Provenance: each value below was estimated by a machine-learned model emulating the named method, and none was calculated or measured. Some random noise has been added.

ML-estimated DFT-r2SCAN | an extra nitrogen atom between lattice sites at the interface between amorphous Ca0.8Ge0.2O1.2 and SiGe(001) (remark: an idealized interface; a learned potential made the glass) | segregation energy | about -1.4 eV
The ML-estimated DFT-r2SCAN functional places the dopant segregation energy (best interface site relative to the semiconductor interior, negative if the interface is preferred) for a single beryllium atom replacing Ge at the interface of NbIr3 on Ge(110) (remark: an idealized interface) at -1.7 eV.
The ML-estimated DFT-r2SCAN value of the dopant segregation energy (best interface site relative to the semiconductor interior, negative if the interface is preferred) for substitutional nitrogen on the Si site at the interface between amorphous In0.9P0.1O1.6 and Si(001) (remark: an idealized interface; a learned potential made the glass) is -2.4 eV.
This section concerns Te on O's site next to interstitial Mn in rutile GeO2 (P42/mnm), whose binding energy E_b (positive = bound) for neutral defects in ML-estimated DFT-HSE06 is -0.4 eV.
For the Sc_i defect in the interfacial region of HfGe/Si(110) (remark: an idealized interface), ML-estimated DFT-r2SCAN gives the best-site segregation energy as -3.34 eV.
With exchange and correlation described by ML-estimated DFT-HSE06, the association energy for neutral defects (positive means attraction) for the (B_Ge + H_i) complex in zinc blende SiGe (compositionally ordered alloy) is about 1.8 eV.
Result for Mg on Ge's site next to interstitial Cr in diamond-cubic Ge (Fd-3m), ML-estimated DFT-HSE06 level, binding energy E_b (neutral defects, positive = bound): 1.9 eV.
This section concerns a pair made of a Zr dopant on a N site and Mn in an interstitial position (Zr_{N}–Mn_{i}) in sinoite (Si2N2O), whose E_bind (isolated defects minus complex) for neutral defects in ML-estimated DFT-HSE06 is about 4.8 eV.
